Surrogate-model predictions

At the estimated r²SCAN+rVV10 level, I41md TaP(001) on Fm-3m SrSe(100) (remark: this method failed a lab check: work of separation) shows an ideal work of separation (W_sep) of 1.37 J m⁻².

According to estimated r²SCAN+rVV10, a Pb(100)/AgCuS(010) stack (remark: this method failed a lab check: work of separation) has an ideal work of separation (W_sep) of 0.6 J m⁻².

According to estimated r²SCAN+rVV10, Fm-3m Pt(111) on Pm-3m SrZrO3(100) (remark: this method failed a lab check: work of separation) has an ideal work of separation (W_sep) of 1.6 J m⁻².

At the estimated r²SCAN+rVV10 level, a MoP(10-11)/MgBr2(0001) stack (remark: this method failed a lab check: work of separation) shows an ideal work of separation (W_sep) of 0.4 J m⁻².

At the estimated r²SCAN+rVV10 level, R-3m Ba3Nb2O8(01-12) on P4/nmm ThOS(001) shows an ideal work of separation (W_sep) of 0.93 J m⁻².

According to estimated r²SCAN+rVV10, Pnma Ni2Ge(001) on P-3m1 Ta2C(10-10) has an ideal work of separation (W_sep) of 5.24 J m⁻².

According to estimated r²SCAN+rVV10, a Sc5Ge3(0001)/TiTe2(0001) stack has an ideal work of separation (W_sep) of 1.68 J m⁻².

At the estimated r²SCAN+rVV10 level, a Ta2B(101)/Ag(111) stack shows an ideal work of separation (W_sep) of 2.73 J m⁻².

At the estimated r²SCAN+rVV10 level, a PtIn2(111)/LaRh(001) stack shows an ideal work of separation (W_sep) of 1.88 J m⁻².

At the estimated r²SCAN+rVV10 level, a bixbyite-type Pr2O3(110)/SiGe(110) stack shows an ideal work of separation (W_sep) of 1.83 J m⁻².

According to estimated r²SCAN+rVV10, a Cu6Sn5(001)/t-ZrO2(001) stack (remark: this method failed a lab check: work of separation) has an ideal work of separation (W_sep) of 0.79 J m⁻².

At the estimated r²SCAN+rVV10 level, the Ce(001)/TaN-terminated ε-Fe2N-structured Ta2N(−12−11) interface (remark: this method has passed no lab check, and failed one on pairs that react) shows a separation work of 2.85 J m⁻².

According to estimated r²SCAN+rVV10, a t-ZrO2(100)/Bi2Se3(0001) stack has an ideal work of separation (W_sep) of 0.47 J m⁻².

At the estimated r²SCAN+rVV10 level, a Cr(100)/CuGaO2(11-20) stack (remark: this method failed a lab check: work of separation) shows an ideal work of separation (W_sep) of 2.22 J m⁻².

At the estimated r²SCAN+rVV10 level, P63/mmc Ti2InN(0001) on P21/m TaSe3(10-1) shows an ideal work of separation (W_sep) of 2.67 J m⁻².

At the estimated r²SCAN+rVV10 level, a NbPd3(001)/HgPo(110) stack shows an ideal work of separation (W_sep) of 2.5 J m⁻².

At the estimated r²SCAN+rVV10 level, a WC(11-20)/MoSi2(101) stack shows an ideal work of separation (W_sep) of 3.76 J m⁻².

At the estimated r²SCAN+rVV10 level, a TiAl3(112)/AlGaN2(010) [wurtzite (10-10)] stack (remark: this method failed a lab check: work of separation) shows an ideal work of separation (W_sep) of 2.49 J m⁻².

According to estimated r²SCAN+rVV10, the Y(0001)/rutile-structured MgF2(101) interface (remark: this method failed a lab check: a work of adhesion's change between two substrates) has a separation work of 0.9 J m⁻².

According to estimated r²SCAN+rVV10, a V2AlC(0001)/AgAlTe2(110) stack (remark: this method failed a lab check: work of separation) has an ideal work of separation (W_sep) of 2.44 J m⁻².

According to estimated r²SCAN+rVV10, a Sc2Te3(001)/As2S3(010) stack has an ideal work of separation (W_sep) of 0.41 J m⁻².

According to estimated r²SCAN+rVV10, an InTe(110)/TiGa3(001) stack has an ideal work of separation (W_sep) of 1.49 J m⁻².

At the estimated r²SCAN+rVV10 level, Pm-3m NiAl(110) on Cmcm YGe(001) shows an ideal work of separation (W_sep) of 2.14 J m⁻².

At the estimated r²SCAN+rVV10 level, a MoSi2(001)/BaNbO3(110) stack shows an ideal work of separation (W_sep) of 1.68 J m⁻².